{"formula": "monoclinic Hg18H16BrNO4", "sg": "P21, No. 4", "xc": "ML-r2SCAN+rVV10", "effective mass of a hole (m*h) [mₑ]": 1.5}
{"formula": "MnV(HAsO4)2", "sg": "P21212", "xc": "ML-r2SCAN+U", "effective mass of a hole (m*h) [mₑ]": 9}
{"formula": "YBi3O6", "sg": "R-3", "xc": "ML-r²SCAN", "effective mass of a hole (m*h) [mₑ]": 2.8}
{"formula": "monoclinic hafnium tetraiodide", "sg": "C2/c, No. 15", "xc": "ML-r2SCAN+rVV10", "effective mass of a hole (m*h) [mₑ]": 1.7}
{"formula": "monoclinic Cs3Sr2In8PtO16", "sg": "P21/c, No. 14", "xc": "ML-r²SCAN", "effective mass of a hole (m*h) [mₑ]": 14}
{"formula": "Fr2MoF6", "sg": "P-3m1", "xc": "ML-r2SCAN+U", "effective mass of a hole (m*h) [mₑ]": 29}
{"formula": "monoclinic BaGa2TiO6", "sg": "C2/c, No. 15", "xc": "ML-r²SCAN", "effective mass of a hole (m*h) [mₑ]": 4}
{"formula": "rhombohedral Cs3Au3Bi2", "sg": "R-3m, No. 166", "xc": "ML-r2SCAN+rVV10", "effective mass of a hole (m*h) [mₑ]": 0.6}
{"formula": "monoclinic ordered Rb1.5K0.5O", "sg": "C2/m, No. 12", "xc": "ML-r²SCAN", "effective mass of a hole (m*h) [mₑ]": 7}
{"formula": "CsPbRhCl6", "sg": "P312", "xc": "ML-r2SCAN+rVV10", "effective mass of a hole (m*h) [mₑ]": 15}
{"formula": "monoclinic C6H3F3", "sg": "C2/c, No. 15", "xc": "ML-r2SCAN+rVV10", "effective mass of a hole (m*h) [mₑ]": 4}
{"formula": "monoclinic Bi(PoO3)F", "sg": "P21/c, No. 14", "xc": "ML-r²SCAN", "effective mass of a hole (m*h) [mₑ]": 3}
{"formula": "trigonal CaMn4H14Se10O17", "sg": "P3m1, No. 156", "xc": "ML-r2SCAN+U+rVV10", "effective mass of a hole (m*h) [mₑ]": 8}
{"formula": "orthorhombic ordered Cs1.5Na0.5HfO3", "sg": "Ima2, No. 46", "xc": "ML-r²SCAN", "effective mass of a hole (m*h) [mₑ]": 5}
{"formula": "rhombohedral KFe(SeO3)2", "sg": "R-3, No. 148", "xc": "ML-r2SCAN+U", "effective mass of a hole (m*h) [mₑ]": 5}
{"formula": "tetragonal Rb4HfS4", "sg": "I-42m, No. 121", "xc": "ML-r2SCAN+rVV10", "effective mass of a hole (m*h) [mₑ]": 5}
{"formula": "MgHgO2", "sg": "Pna21", "xc": "ML-r²SCAN", "effective mass of a hole (m*h) [mₑ]": 2.7}
{"formula": "monoclinic LiYV4O12", "sg": "P2/m, No. 10", "xc": "ML-r²SCAN", "effective mass of a hole (m*h) [mₑ]": 8}
{"formula": "monoclinic Ba3Cu2Ni4O9", "sg": "P21, No. 4", "xc": "ML-r²SCAN", "effective mass of a hole (m*h) [mₑ]": 9}
{"formula": "trigonal LiNd3Zr2O9", "sg": "P-3m1, No. 164", "xc": "ML-r²SCAN", "effective mass of a hole (m*h) [mₑ]": 2.0}
{"formula": "Cs2Ba2LiPaTeS8", "sg": "P4/nmm", "xc": "ML-r2SCAN+rVV10", "effective mass of a hole (m*h) [mₑ]": 1.0}
{"formula": "tetragonal Fr3Fe2Br7", "sg": "I4/mmm, No. 139", "xc": "ML-r2SCAN+U+rVV10", "effective mass of a hole (m*h) [mₑ]": 5}
{"formula": "monoclinic NaCa2Lu2AsSe2S2", "sg": "C2/m, No. 12", "case": "carriers: holes", "xc": "ML-HSE06 with spin-orbit coupling where it matters, averaged at 300 K, over all directions", "direction-averaged hole mass from HSE06 [mₑ]": 0.5}
{"formula": "triclinic Ba2Si(BF4)2F6", "sg": "P-1, No. 2", "xc": "ML-r²SCAN", "effective mass of a hole (m*h) [mₑ]": 20}